Estimates, from a fitted model

# ML-estimated bandgap [electron volts]; ML-estimated bulk modulus [GPa]; ML-estimated ΔH_f [eV atom⁻¹]; ML-estimated shear modulus [GPa]
LiBi3(BrO2)2: 3.0 49.6 -1.42 23
MnTe8.99Se0.01: 0.73 22.5 -0.10 15
AgAl0.8Au0.2Cl4: 2.5 12.5 -1.24 5.1
Ru0.05Fe0.95As2: 0.22 128 -0.29 120
PbBiO5As0.5P0.5: 3.4 56 -1.64 27
La0.2Y0.8Se2.9: 1.1 53 -1.39 27
K2ZnGeSe4: 2.5 22.8 -0.97 13
Mn2CrTe2: 0.9 36.4 -0.35 19
Dy3CuSnS7: 2.2 69 -1.64 32
HfSe4: 0.9 32.7 -0.94 19
Ag2HgSnTe4 (I-4): 0.31 39.3 -0.15 14
In0.62Ga0.38As: 0.66 64 -0.32 34
In3AlN4: 1.8 149 -0.45 71
Mg4WN4Cl2: 3.5 64 -1.26 36
LiCoPSe4: 1.7 27.9 -0.52 14
PbSiTe3 (P-3): 0.76 25.4 -0.25 11